Estimates for ideal, clean interfaces

ML-estimated r2SCAN+rVV10 predicts that a NbP(001)/NaBr(110) junction (remark: this method failed a lab check: work of separation) has an ideal work of separation (W_sep) of 0.81 J/m². ML-estimated r2SCAN+rVV10 gives P63/mmc Pt2B(0001) on P4/nmm BiOF(001) (remark: this method failed a lab check: work of separation) an ideal work of separation (W_sep) of 0.76 J/m². ML-estimated r2SCAN+rVV10 gives the Ni(111)/Mo5Si3(101) interface (remark: this method has passed no lab check, and failed one on pairs that react) a separation work of 4.26 J/m². ML-estimated r2SCAN+rVV10 predicts that a Hf5Si3(0001)/NiS(11-20) junction has an ideal work of separation (W_sep) of 3.56 J/m². ML-estimated r2SCAN+rVV10 gives a CuS(0001)/YCu5(0001) junction an ideal work of separation (W_sep) of 2.5 J/m². ML-estimated r2SCAN+rVV10 predicts that a PdCoO2(0001)/Cs2Se3(110) junction (remark: this method failed a lab check: work of separation) has an ideal work of separation (W_sep) of 1.29 J/m². ML-estimated r2SCAN+rVV10 gives a PtSb(10-10)/SrZnF4(001) junction (remark: this method failed a lab check: work of separation) an ideal work of separation (W_sep) of 0.25 J/m². ML-estimated r2SCAN+rVV10 predicts that the Ga(010)/SrVO3(110) interface (remark: this method has passed no lab check, and failed one on pairs that react) has a separation work of 0.99 J/m². ML-estimated r2SCAN+rVV10 gives a LaCu2(0001)/TmIn3(111) junction an ideal work of separation (W_sep) of 2.24 J/m². ML-estimated r2SCAN+rVV10 predicts that a Zn(0001)/RbO(011) junction (remark: this method failed a lab check: work of separation) has an ideal work of separation (W_sep) of 0.38 J/m². ML-estimated r2SCAN+rVV10 gives a CoGe(110)/In(101) junction an ideal work of separation (W_sep) of 2.33 J/m². ML-estimated r2SCAN+rVV10 gives a Pd(111)/Ti6Ge5(011) junction an ideal work of separation (W_sep) of 4.45 J/m². ML-estimated r2SCAN+rVV10 predicts that a FePt(001)/BeAl2O4(100) junction (remark: this method failed a lab check: work of separation) has an ideal work of separation (W_sep) of 2.18 J/m². ML-estimated r2SCAN+rVV10 gives a Ni3S2(10-11)/SrNb4O6(001) junction an ideal work of separation (W_sep) of 1.69 J/m². ML-estimated r2SCAN+rVV10 predicts that a ThIr5(10-10)/Pd3Te2(010) junction has an ideal work of separation (W_sep) of 2.8 J/m². ML-estimated r2SCAN+rVV10 predicts that a NiGe(001)/Cu2HgGeS4(001) junction (remark: this method failed a lab check: work of separation) has an ideal work of separation (W_sep) of 1.03 J/m². ML-estimated r2SCAN+rVV10 gives a GaAs(110)/Mg2Si(110) junction an ideal work of separation (W_sep) of 1.06 J/m². ML-estimated r2SCAN+rVV10 gives a Bi2Se3(0001)/BeS(111)A junction an ideal work of separation (W_sep) of 0.26 J/m². ML-estimated r2SCAN+rVV10 predicts that an Au(111)/LaPd3(100) junction has an ideal work of separation (W_sep) of 2.67 J/m². ML-estimated r2SCAN+rVV10 gives I-43d Y2C3(110) on P-6m2 LiPd(0001) an ideal work of separation (W_sep) of 2.7 J/m². ML-estimated r2SCAN+rVV10 predicts that Pa-3 PdSb2(111) on P6422 TaSi2(0001) has an ideal work of separation (W_sep) of 3.01 J/m². ML-estimated r2SCAN+rVV10 gives the Rh(111)/BiOCl(001) interface (remark: this method failed a lab check: a work of adhesion's change between two substrates) a separation work of 0.58 J/m². ML-estimated r2SCAN+rVV10 predicts that P4mm PbTiO3(210) on I-42m Cu2HgSiTe4(001) has an ideal work of separation (W_sep) of 0.87 J/m². ML-estimated r2SCAN+rVV10 gives a TiC(100)/TiW(100) [bcc (100)] junction an ideal work of separation (W_sep) of 4.95 J/m².